Crystal	Functional	Valence offset (film less substrate) [eV]
I-42d MgGeP2(110) on Imma Zn2SnO4(010) [spinel (110)]	ML-r2SCAN+rVV10 with HSE06 band edges	1.8